Machine-learning estimates, not calculations

monoclinic HfO2, first-neighbour pair formed by substitutional Mn on the Hf site and Ca at a site normally held by Hf by surrogate HSE06 => binding energy (positive if they attract) (Fermi level at the host's own trapped hole's level) 0.5 eV
alpha-quartz SiO2, Re occupying one Si site with the P-on-Si substitution as its nearest neighbour by ML-estimated HSE06 => binding energy of the pair in charge state +3 -1.63 eV
diamond cubic Si, first-neighbour pair formed by Pd on the Si sublattice and one Cu atom in an interstitial position by ML-predicted HSE06 => energy lowering upon pairing, Pd_Si(-1) + Cu_i(+1) → Pd_Si–Cu_i(0) 0.87 eV
corundum (Al2O3), P_O-Fe_i pair by ML-estimated HSE06 => neutral complex dissociation energy 2.6 eV
3C-SiC (space group F-43m), substitutional chlorine on the carbon sublattice beside substitutional carbon on the silicon sublattice by estimated HSE06 => binding energy (positive if they attract) (C_Si(0) + Cl_C(+3) → C_Si–Cl_C(+3)) 1.36 eV
C (space group Fd-3m), nearest-neighbour pair of substitutional In on the C site and a single Ni interstitial by estimated HSE06 => energy released by the reaction In_C(0) + Ni_i(+1) → In_C–Ni_i(+1) 2.02 eV